Rough figures, taken from calculations and perturbed at random

approximate HSE06 predicts that Sr in place of one Hf atom beside Mg replacing a Hf atom in polar orthorhombic HfO2 (remark: the host may rearrange around Mg_Hf–Sr_Hf(0); the host may rearrange around Mg_Hf(0)) has a binding energy (positive if they attract) (between neutral defects) of 1.88 eV.

approximate HSE06 gives a complex of As in place of one Si atom and an As_Si substitution in α-quartz SiO2 (P3221) (remark: the host may rearrange around As_Si–As_Si(0)) a binding energy with the Fermi level at mid-gap of 1.48 eV.

approximate HSE06 gives an empty N lattice site directly beside the C-on-N substitution in wurtzite AlN (P63mc) an association energy for C_N(-1) + v_N(+1) → C_N–v_N(0) of 0.61 eV.

approximate HSE06 gives Ta on Hf's site next to interstitial O in HfZrO4 (Pc) (an ordered alloy) (remark: the host may rearrange around Ta_Hf–O_i(-3)) an energy lowering upon pairing, Ta_Hf(-1) + O_i(-2) → Ta_Hf–O_i(-3) of 0.17 eV.

approximate HSE06 predicts that substitutional C on the Si sublattice next to an extra, interstitial Cl atom in diamond cubic Si (Fd-3m) has a reaction energy gain for C_Si(0) + Cl_i(+1) → C_Si–Cl_i(+1) of -0.07 eV.

approximate HSE06 predicts that C occupying one O site adjacent to C occupying one O site in monoclinic ZrO2 (remark: a level of C_O–C_O may be missing) has a fixed-charge binding energy (q = +4) of 4.93 eV.

approximate HSE06 gives B on Si's site next to Mg on Si's site in 4H-SiC (P63mc) (remark: B_Si–Mg_Si can rearrange into a lower defect) a binding energy of the pair in charge state +1 of 1.18 eV.

approximate HSE06 predicts that the F_O-F_O pair in α-Al2O3 has a pair binding energy at total charge 0 of 1.94 eV.

approximate HSE06 predicts that the nearest-neighbour configuration of the B vacancy and the O_N substitutional defect in BN (F-43m) has a binding energy (positive if they attract) (between neutral defects) of 6.4 eV.

approximate HSE06 predicts that one H atom in an interstitial position and one Sn atom in place of a host In atom side by side in bixbyite In2O3 has a binding energy (Fermi level at the host's own trapped hole's level) of -0.13 eV.

approximate HSE06 predicts that a complex of carbon on the nitrogen site and a vacancy on the oxygen site in Si2N2O (Cmc21) has a binding energy (positive if they attract) (C_N(0) + v_O(+1) → C_N–v_O(+1)) of 1.64 eV.

approximate HSE06 gives S occupying one O site and the Ga_i defect side by side in β-Ga2O3 (C2/m) (remark: S_O–Ga_i(+5) may not be converged) a binding energy (attraction positive) for S_O(+2) + Ga_i(+3) → S_O–Ga_i(+5) of -0.58 eV.

approximate HSE06 gives the Al_Si-C_N complex in β-Si3N4 (P63/m) a binding energy (positive if they attract) (Al_Si(0) + C_N(+1) → Al_Si–C_N(+1)) of -0.2 eV.

approximate HSE06 predicts that a nearest-neighbor pair of Sn replacing an In atom and S replacing a P atom in zinc-blende InP (F-43m) has an energy gain upon S_P(+1) + Sn_In(+1) + 2 e⁻ → S_P–Sn_In(0) of -0.19 eV.

approximate HSE06 gives a nearest-neighbor pair of Sn at a Ga site and Cd on the Ga site in hexagonal GaN a neutral binding energy of 3.13 eV.

approximate HSE06 gives the V_Ge-H_i pair in rutile GeO2 (remark: v_Ge–H_i can rearrange into a lower defect; v_Ge can rearrange into a lower defect) an equilibrium binding energy at mid-gap of 3.29 eV.